Predictions of a model fitted to DFT for known or invented materials (not first-principles results).

Sr3Pt2S7 in Cc by ML-r2SCAN meta-GGA -> formation energy -1.34 eV per atom
BeZnPt2I6Br6 in P21 by ML-r2SCAN meta-GGA -> formation energy -0.56 eV per atom
Sr2RuGa in Fm-3m by ML-r2SCAN meta-GGA -> formation energy 0.03 eV per atom
Al2SiSnP2C6 in C2221 by ML-r2SCAN meta-GGA -> formation energy -0.08 eV per atom